Machine-learning estimates, not calculations

K2HgO2(001) [I4/mmm] on top of Sc2Si2O7(110) [C2/m] by ML-estimated r2SCAN+rVV10 => work of separation 0.33 J/m²